monoclinic rhenium trioxyfluoride (space group P2/c), at 300 K | ML-r2SCAN+rVV10 | heat capacity at constant volume (Cv) 2.23 MJ/(m³ K)
hexagonal K2NaP (space group P6_3/mmc), at 300 K | ML-r2SCAN+rVV10 | heat capacity at constant volume (Cv) 1.35 MJ/(m³ K)
monoclinic As2O8TlW (space group P2_1/c), at 300 K | ML-r2SCAN+U | heat capacity at constant volume (Cv) 1.98 MJ/(m³ K)
tetragonal Cs2GeO4Sr (space group I-4), at 300 K | ML-r2SCAN | heat capacity at constant volume (Cv) 1.63 MJ/(m³ K)
VLaO4 (space group C2/m), at 300 K | ML-r2SCAN | heat capacity at constant volume (Cv) 2.02 MJ/(m³ K)
monoclinic Cr3F14Na2Zr (space group Pc), at 300 K | ML-r2SCAN | heat capacity at constant volume (Cv) 2.67 MJ/(m³ K)
tetragonal BaMgOSb2Sr2 (space group I4mm), at 300 K | ML-r2SCAN+rVV10 | heat capacity at constant volume (Cv) 1.35 MJ/(m³ K)
hexagonal Mg2O8W3 (space group P6_3mc), at 300 K | ML-r2SCAN+U | heat capacity at constant volume (Cv) 2.68 MJ/(m³ K)
orthorhombic CaMnO6Ti2 (space group Amm2), at 300 K | ML-r2SCAN | heat capacity at constant volume (Cv) 2.80 MJ/(m³ K)
monoclinic scandium orthotantalate (space group P2_1), at 300 K | ML-r2SCAN | heat capacity at constant volume (Cv) 2.72 MJ/(m³ K)
trigonal S6Sb2SnTl2 (space group P-3), at 300 K | ML-r2SCAN+rVV10 | heat capacity at constant volume (Cv) 1.44 MJ/(m³ K)
BaYAgSe2S (space group Cmcm), at 300 K | ML-r2SCAN+rVV10 | heat capacity at constant volume (Cv) 1.53 MJ/(m³ K)
monoclinic calcium tellurite (space group P2_1/c), at 300 K | ML-r2SCAN | heat capacity at constant volume (Cv) 2.07 MJ/(m³ K)
monoclinic Bi3GdO6 (space group C2), at 300 K | ML-r2SCAN | heat capacity at constant volume (Cv) 2.06 MJ/(m³ K)
LiCa3NpO6 (space group R-3c), at 300 K | ML-r2SCAN | heat capacity at constant volume (Cv) 2.60 MJ/(m³ K)
orthorhombic F5GdK2 (space group Pnma), at 300 K | ML-r2SCAN | heat capacity at constant volume (Cv) 2.32 MJ/(m³ K)
MgSnAs2 (space group I-42d), at 300 K | ML-r2SCAN+rVV10 | heat capacity at constant volume (Cv) 1.42 MJ/(m³ K)
monoclinic Nb2O8ZnZr (space group P2), at 300 K | ML-r2SCAN | heat capacity at constant volume (Cv) 2.74 MJ/(m³ K)
BaCa2Br6 (space group P-31m), at 300 K | ML-r2SCAN+rVV10 | heat capacity at constant volume (Cv) 1.11 MJ/(m³ K)
orthorhombic Al4B5Se5 (space group Cmcm), at 300 K | ML-r2SCAN+rVV10 | heat capacity at constant volume (Cv) 1.68 MJ/(m³ K)
hexagonal AlMnNd3S7 (space group P6_3), at 300 K | ML-r2SCAN | heat capacity at constant volume (Cv) 1.70 MJ/(m³ K)
orthorhombic Ag3FePS4Se2 (space group Pmn2_1), at 300 K | ML-r2SCAN | heat capacity at constant volume (Cv) 1.75 MJ/(m³ K)
rhombohedral CuIrO6Sr3 (space group R-3c), at 300 K | ML-r2SCAN | heat capacity at constant volume (Cv) 2.55 MJ/(m³ K)
KSmO2 (space group P63/mmc), at 300 K | ML-r2SCAN | heat capacity at constant volume (Cv) 2.12 MJ/(m³ K)
Cs3KCrS3O (space group P21), at 300 K | ML-r2SCAN+U | heat capacity at constant volume (Cv) 1.19 MJ/(m³ K)
rhombohedral BaCaGa8S14 (space group R3), at 300 K | ML-r2SCAN | heat capacity at constant volume (Cv) 1.61 MJ/(m³ K)
MnSbS2Br (space group Pnma), at 300 K | ML-r2SCAN+rVV10 | heat capacity at constant volume (Cv) 1.69 MJ/(m³ K)
monoclinic Co3Cu2O5 (space group C2/m), at 300 K | ML-r2SCAN | heat capacity at constant volume (Cv) 3.31 MJ/(m³ K)
tetragonal Bi2ClO4Tm (space group P4/mmm), at 300 K | ML-r2SCAN | heat capacity at constant volume (Cv) 2.15 MJ/(m³ K)
Mn3FeCrO6 (space group R-3c), at 300 K | ML-r2SCAN+U | heat capacity at constant volume (Cv) 3.00 MJ/(m³ K)
orthorhombic Sb2Sr2Zn (space group Ibam), at 300 K | ML-r2SCAN+rVV10 | heat capacity at constant volume (Cv) 1.29 MJ/(m³ K)
rhombohedral Pt3S8Sr2 (space group R-3m), at 300 K | ML-r2SCAN | heat capacity at constant volume (Cv) 1.61 MJ/(m³ K)